Output of a DFT surrogate for materials that may not exist (not simulated directly):

When a-Ge20.2Al8.7Si3.8Hf2.1O65.2 is calculated with ML-r²SCAN with HSE06's shift (remark: a learned potential made the glass; this method failed a lab check), the estimated optical band gap Eg from the Tauc plot is 4.83 eV. We ran an ML model of a learned potential on a-Y18.4Si14.5La6.3O50.5N10.3 and found that its density is 4.62 g/cm3. When PuCs2SeS2 (C2/m) is calculated with ML-hybrid DFT (HSE06), the estimated VBM–CBM gap is 1.32 eV. We ran ML-HSE06 + spin-orbit coupling on the junction between Al0.75Ga0.25As0.8125P0.1875 and InGaP (In content 37.5%), strained to Si (001) (remark: this method failed a lab check) and found that its CBM of the second layer relative to the first layer is 0.19 eV. When C12H12F2Ta4O4Pd (Cc) is calculated with ML-r²SCAN+rVV10, the estimated VBM–CBM gap is 2.10 eV. We ran ML-HSE06 + spin-orbit coupling on the junction between In0.3125Ga0.6875As0.4375P0.5625 and AlAsP (P content 25%), strained to GaAs (110) (remark: this method failed a lab check) and found that its VBM of the first layer relative to the second layer is 0.45 eV. When C14H12ClPO2S (P-1) is calculated with ML-r²SCAN+rVV10, the electron effective mass is 7.1 m_0. When W15V4Ta5Ba9C3 (P-3m1) is calculated with ML-r²SCAN, quasi-harmonic to first order, the average linear CTE at 300 K (r2SCAN) is 8.8 ppm/°C. When MnBa2Te3 (Cmcm) is calculated with ML-r²SCAN+rVV10, the mh* is 2.11 m_0. We ran ML-HSE06 + spin-orbit coupling on the junction between Ge and HgZnSe (Hg content 6.25%), strained to GaAs (001) (remark: this method failed a lab check) and found that its VBM of the first layer relative to the second layer is 1.34 eV. When the zircon-type YVO4(110)–Pd(111) interface is calculated with ML-r²SCAN+rVV10 with HSE06 band edges, the φBn is 0.76 eV. When Bi2ErO4I(001) (P4/mmm) is calculated with ML-DFT (r2SCAN), the DFT-r2SCAN adsorption energy of atomic fluorine is 1.13 eV. We ran ML-DFT (r2SCAN) on Mg23Y3Nd3 (R3m) and found that its formation energy from the elements is -0.09 eV per atom. When K2RaPb2UO9 (P-3c1) (temperature: 300) is calculated with ML-DFT (r2SCAN), the average lattice thermal conductivity κL at 300 K without isotope scattering (Boltzmann transport equation, r2SCAN) is 2.61 W m⁻¹ K⁻¹. We ran ML-DFT (r2SCAN) on Na4Nd3SmTe2S6 (P21) (remark: without LO-TO splitting) and found that its ω_max(Γ) is 288 cm^-1. When the (0001) surface of WTe2N (P-6m2) is calculated with ML-DFT (r2SCAN), the electron work function is 4.32 eV. When Sn3RhSr(100) (I4mm) is calculated with ML-DFT (PBEsol), the electron work function is 3.92 eV. We ran ML-r²SCAN+rVV10 on CuPd(110) on Al-ended Ta2AlC(0001) (211 MAX structure) (remark: this method failed a lab check) and found that its interfacial cleavage energy is 4.13 J/m2. We ran ML-DFT (r2SCAN) on NiRh2Si (I4/mcm) and found that its formation energy from the elements is -0.52 eV per atom. When Zr6O2N(110) (Pnnm) is calculated with ML-DFT (r2SCAN), the surface formation energy is 1.92 J/m2. When diffusion of interstitial N in Ba4AsN (P2/m) (path: the easiest) is calculated with ML-r²SCAN on a learned potential's paths, the diffusion barrier is 0.75 eV. We ran ML-r²SCAN+rVV10 with HSE06 band edges on P4/nmm HfSiS(001) on Amm2 BaTiO3(100) (remark: this method failed a lab check) and found that its φBn is 1.28 eV. When N in the Cu matrix (T = 400 K) is calculated with ML-DFT (r2SCAN), the free energy change per solute atom on segregation from the bulk to grain boundaries is -0.68 eV. We ran ML-DFT (r2SCAN) on GaZr4Si2Ge (C2/c) and found that its formation energy from the elements is -0.85 eV per atom.